Estimates, from a fitted model

# ML-estimated band gap [eV]; ML-estimated melting point [K]; ML-estimated Young modulus [gigapascals]; ML-estimated room-temperature thermal conductivity [W/(m K)]
RbCe2ScTe2O10 | 2.9, 1748, 120, 1.7
Ni3O4Si3 | 1.8, 1316, 163, 10
Cd0.3Ca0.7O | 4.1, 2215, 171, 6.0
CdAl2TeS3 | 3.2, 1410, 54, 1.6
Zn0.29Mg0.71Ga2O4 | 5.0, 1952, 228, 9
Cu1.35Ag0.65NiSnSe4 | 0.9, 912, 54, 1.1
RbInS1.7Se0.3 | 2.9, 1150, 31.3, 1.0
CsZr0.9W1.1O6 | 3.7, 1732, 112, 1.9
Zn4La8Ca5O21 | 4.8, 1968, 155, 2.1
Mg0.63Ga1.37O3 | 5.3, 2082, 248, 11
La5Sn2AuO8 | 1.6, 1848, 111, 2.0
K0.3Cs0.7YTe2O6 | 3.7, 1226, 51, 1.1
Sr0.96Ca0.04I2 | 5.5, 925, 23.0, 0.9
Li2In2Ge0.9Sn0.1S6 | 3.4, 1130, 45.0, 2.4
Ca6ZrO8 | 5.6, 2575, 179, 4.6
Co6.8Mn2.2S8 | 0.9, 1318, 116, 4.6
BiS0.71Se0.29I | 1.4, 802, 30.7, 0.61
Li0.14Zn0.9Ge1.1Al0.86N3 | 3.8, 1809, 251, 11
Tb0.5Lu0.5N [Fm-3m] | 1.5, 2915, 309, 7.6
BaI0.01Br0.99F | 6.7, 1244, 47.8, 1.5
PdCl4 | 1.4, 386, 20.5, 3.3
Cs0.71Rb0.29SnI3 | 1.4, 672, 18.2, 0.29
Gd0.98La0.02H2.9 | 2.5, 1349, 115, 4.6
BiSCl0.2I0.8 | 1.6, 822, 31.9, 0.66